Machine-learning estimates, not calculations

| Compound | Symmetry | Case | Method | Binding energy (positive if they attract) (Al_Si(-1) + Mn_i(+1) → Al_Si–Mn_i(0)) [eV] |
|---|---|---|---|---|
| diamond cubic Si | Fd-3m | first-neighbour pair formed by Al substituting for Si and the Mn_i defect | ML-estimated HSE06 | 0.73 |